Estimated by a model fitted to DFT

crystal  theory  remark  work of separation [J m-2]
lithium cobalt oxide (10-14) (R-3m) with a niobium nitride (100) (Fm-3m) overlayer  ML-predicted r²SCAN+rVV10  this method failed a lab check: work of separation  1.94
carbon(110) (Fd-3m) with a cadmium cyanamide (11-20) (R-3m) overlayer  ML-predicted r²SCAN+rVV10  -  1.33
P63/mmc VP(10-10) on P-4m2 CdZnTe2(100) [zincblende (110)]  ML-predicted r²SCAN+rVV10  this method failed a lab check: work of separation  0.5
yttrium disilicide (11-20) (P6/mmm) with a Zr5Si3(0001) (P63/mcm) overlayer  ML-predicted r²SCAN+rVV10  -  2.84
magnesium iodide (0001) (P-3m1) with a dysprosium oxytelluride (101) (I4/mmm) overlayer  ML-predicted r²SCAN+rVV10  -  0.27
Fdd2 Sr3P4(110) on Pnma SrHfO3(010)  ML-predicted r²SCAN+rVV10  -  1.24
diplatinum silicide (100) (I4/mmm) with a tantalum nitride (10-11) (P-6m2) overlayer  ML-predicted r²SCAN+rVV10  -  3.93
P-3m1 PdTe2(0001) on Fd-3m HfMo2(111)  ML-predicted r²SCAN+rVV10  -  2.9